Output of a DFT surrogate for known or invented materials (not simulated directly).

film of a-Ho₀.₈Ge₀.₂O₁.₆ on ML WS₂
functional: ML-r2SCAN with hybrid band edges
remark: a learned potential made the glass; this method failed a lab check; 4f levels left out
CBO (Ho₀.₈Ge₀.₂O₁.₆ minus WS₂): 2.59 eV

film of a-B₂O₃ on SiGe
functional: ML-r2SCAN with hybrid band edges
remark: a learned potential made the glass; this method failed a lab check
CBO (B₂O₃ minus SiGe): 4.17 eV

film of a-Al₀.₈Ga₀.₂O₁.₂₉N₀.₁₄ on GaSb
functional: ML-r2SCAN with hybrid band edges
remark: a learned potential made the glass; this method failed a lab check
CBO (Al₀.₈Ga₀.₂O₁.₂₉N₀.₁₄ minus GaSb): 1.55 eV

film of a-Sn₀.₇La₀.₃O₁.₈₅ on ML MoS₂
functional: ML-r2SCAN with hybrid band edges
remark: a learned potential made the glass; this method failed a lab check
CBO (Sn₀.₇La₀.₃O₁.₈₅ minus MoS₂): 0.16 eV